Machine-learning estimates, not calculations

compound  symmetry  case  theory  remark  result
cubic diamond (C)  -  sodium interstitial beside a Te_C substitution  ML-HSE06  shallow levels aren't counted  position of the 0/-1 level above the VBM 4.78 eV
2H-WSe2  -  Ca atom occupying a W site next to an extra, interstitial Be atom  ML-HSE06  shallow levels aren't counted  location of ε(0/-1) above the valence band edge 0.81 eV
crystalline InGaZnO4, with Ga and Zn ordered in rows  -  Ba replacing a Ga atom paired with Sn at a Zn site  surrogate HSE06  shallow levels aren't counted  thermodynamic charge transition level (+3/+2) from the valence band 0.15 eV
wurtzite ZnO  P63mc  Cl on O's site next to interstitial vanadium (V, which isn't a vacancy)  ML-estimated HSE  shallow levels aren't counted  triple donor level (+3/+2) above Ev 1.42 eV
4H-SiC  -  Sn occupying one C site and C at an interstitial site side by side  ML-estimated HSE06  shallow levels aren't counted  thermodynamic charge transition level (+2/+1) from the valence band 1.37 eV
wurtzite GaN  -  Sr replacing a Ga atom beside Ag at a Ga site  ML-predicted HSE06  shallow levels aren't counted  E(0/-1) − E_VBM 0.87 eV
zinc-blende ZnSe  -  Sc_Zn-Se_i pair  surrogate HSE06  shallow levels aren't counted  0/-1 thermodynamic level (from VBM) 2.42 eV
zinc-blende SiGe  -  1NN complex of Hf at a site normally held by Ge with one S atom in place of a host Si atom, an ordered alloy  ML-predicted HSE06  shallow levels aren't counted  transition level above valence band (+2/+1) 0.4 eV
zinc-blende GaAs  -  As on Ga's site next to Mn on Ga's site  ML-HSE06  shallow levels aren't counted  position of the +1/0 level above the VBM 0.69 eV
rock-salt MgO  -  Ca_Mg substitution next to an extra, interstitial oxygen atom  ML-estimated HSE06  shallow levels aren't counted  energy of the +1/0 transition above the valence band top 0.68 eV
germanium  -  Ba on Ge's site next to Be on Ge's site  ML-HSE06  shallow levels aren't counted  +1/0 thermodynamic level (from VBM) 0.11 eV
monoclinic ZrO2  P21/c  O vacancy and a vacant O site side by side  ML-predicted HSE06  shallow levels aren't counted  transition level for 0/-1 relative to the VBM 4.79 eV
silicon  -  nearest-neighbor pair of a N interstitial and a vacant Si site  estimated HSE06  shallow levels aren't counted  transition level above valence band (0/-1) 0.78 eV
cubic BN  -  Hf_B-S_N pair  ML-estimated HSE06  shallow levels aren't counted  +1/0 thermodynamic level (from VBM) 4.02 eV
θ-Al2O3  C2/m  oxygen vacancy beside an As_Al substitution  estimated HSE06  shallow levels aren't counted  thermodynamic charge transition level (+4/+2) from the valence band 1.46 eV
α-quartz SiO2  -  first-neighbour pair formed by the Cu_i defect and the P_Si substitutional defect  ML-estimated HSE06  shallow levels aren't counted  thermodynamic charge transition level (0/-2) from the valence band 7.15 eV